AgFeSiO₄ [Pmma]; ML-HSE06; estimated energy band gap 2.97 eV
amorphous Si66Al21Ta13 oxynitride with 25% N; ML-r2SCAN (remark: a learned potential made the glass); estimated Eg including tail states 2.80 eV
TaNbC(1 1 2) surface [C2/m]; ML-RPBE; H adsorption energy (RPBE) -1.16 eV
rhombohedral Sb(0001)/aragonite-type LaBO₃(100) interface; ML-r2SCAN+rVV10 with HSE06 band edges (remark: this method failed a lab check); electron barrier height 3.55 eV
orthorhombic PtGeSe(100)/rocksaline MgMoN₂(10-12) junction; ML-r2SCAN+rVV10 with HSE06 band edges; valence-band offset (PtGeSe minus MgMoN₂) -0.60 eV
trigonal MgCl₂(0001)/rhombohedral RbTmS₂(0001) junction; ML-r2SCAN+rVV10 with HSE06 band edges (remark: 4f levels left out); valence-band offset (MgCl₂ minus RbTmS₂) -6.42 eV
SrGe₂Si₂O₇ [R-3], V_Si center; ML-HSE06 (remark: further charges may be stable); (0/+1) thermodynamic transition level above the valence band edge 0.91 eV
bilayer SnPHO3; ML-r2SCAN+rVV10 (remark: this method failed a lab check); work of separation W_sep 0.320 J/m²
BaZrF6 [R-3], F vacancy; ML-DD-RSH-CAM (remark: further charges may be stable); (0/+1) thermodynamic transition level above the valence band edge 8.97 eV
La₄Te₂SN₂ [C2/m], temp. 300 K; ML-r2SCAN+rVV10; phonon thermal conductivity of the isotopically pure crystal 3.18 W/m·K
fcc copper, isolated Y impurity; ML-r2SCAN; solution energy referenced to the solute's elemental chemical potential 1.07 eV
Ba2SrZn6Cd6Ni3 [Cmmm]; ML-r2SCAN; enthalpy of formation -0.19 eV per atom
Ca3Zn2Ag4 [P-6m2]; ML-r2SCAN; plasma energy 5.51 eV
monoclinic Li₃TaO₄(001)/cubic CaTe(100) junction; ML-r2SCAN+rVV10 with HSE06 band edges; valence-band offset (Li₃TaO₄ minus CaTe) -3.74 eV
LiNdSn2S8 [R-3m], F on S's site; ML-r2SCAN with HSE06 band edges (remark: further charges may be stable; 4f levels left out); (0/+1) thermodynamic transition level above the valence band edge 1.21 eV
melt-quenched amorphous Si–Ta–O–N (31.6 at.% Si, 3.5 at.% Ta, 50.6 at.% O and 14.3 at.% N); ML-HSE06 (remark: a learned potential made the glass); estimated Eg including tail states 3.69 eV